These calculated values have been blurred a little, so none is exact

With approximate HSE06, we obtain for Lu on Hf's site next to interstitial Li in monoclinic HfO2 a neutral-state association energy of 5.36 eV.

With approximate HSE06, we obtain for the nearest-neighbour pair of one Ga atom in place of a host Si atom and Ga on the Si sublattice in 4H-SiC a complex binding energy, Ga_Si(-1) + Ga_Si(-1) → Ga_Si–Ga_Si(-2) of -0.97 eV.

With approximate HSE06, we obtain for the H_i-H_i pair in cubic In2O3 a neutral binding energy of -0.51 eV.

Calculations on a nearest-neighbor pair of Hf replacing a Si atom and a C_O substitution in α-quartz SiO2 with approximate HSE06 (remark: C_O–Hf_Si(+2) may not be converged; the host may rearrange around C_O–Hf_Si(+2)) yield a charge-conserving binding energy for C_O(+2) + Hf_Si(0) → C_O–Hf_Si(+2) of 1.06 eV.

Calculations on a Sn_Ga substitution next to substitutional Sn on the Ga sublattice in zinc-blende GaAs [F-43m] with approximate HSE06 yield a binding energy (positive if they attract) (Fermi level at mid-gap) of -0.09 eV.

With approximate HSE06, we obtain for Ta on Zr's site next to interstitial O in monoclinic ZrO2 a binding energy (positive if they attract) (Ta_Zr(+1) + O_i(-2) → Ta_Zr–O_i(-1)) of 1.1 eV.

Calculations on Mg on Al's site next to Zn on Al's site in alpha-Al2O3 with approximate HSE06 yield a binding energy for Mg_Al(0) + Zn_Al(+1) → Mg_Al–Zn_Al(+1) of 0.55 eV.